# Approximate values from a learned model for real and hypothetical materials (not first-principles results)

| compound | space group | system | method | surface energy γ [J m-2] |
|---|---|---|---|---|
| RbCu3Se2 | C2/m | (001) facet | ML-r2SCAN+rVV10 | 0.4 |
| SnAl4O7 | Cmcm | (170) facet | ML-r2SCAN+U | 1.2 |
| Al8O7Cl8 | P-1 | (10-1) facet | ML-r2SCAN+rVV10 | 0.4 |
| Re4TcC3 | P-6m2 | (21-30) facet | ML-r2SCAN meta-GGA | 3.7 |
| CHfPd | Pnma | (001) facet | ML-r2SCAN meta-GGA | 1.9 |
| LaZnB5O10 | P-1 | (101) facet | ML-r2SCAN+rVV10 | 0.8 |
| LiAgF4 | C2/m | (11-1) facet | ML-r2SCAN meta-GGA | 0.2 |
| Mn2Al5Ga2Fe | P4mm | (100) facet | ML-r2SCAN meta-GGA | 1.4 |
| CaAs2 | Cc | (001) surface | ML-r2SCAN+rVV10 | 0.7 |
| BaAgZn | C2/m | (20-1) facet | ML-r2SCAN+rVV10 | 0.6 |
| V3Rh4Si | R-3m | (0001) surface | ML-r2SCAN meta-GGA | 2.1 |
| Rh3IrP4Te4 | R3 | (01-12) facet | ML-r2SCAN meta-GGA | 1.0 |